MgZn2TeO6 [C2/c, #15], for T = 300 K by ML-DFT (r2SCAN) => lattice contribution to thermal conductivity in the isotopically pure limit 8.0 W/m-K
La2CuInS5 [Pnma], at 300 K by ML-DFT (r2SCAN) => lattice contribution to thermal conductivity in the isotopically pure limit 1.35 W/m-K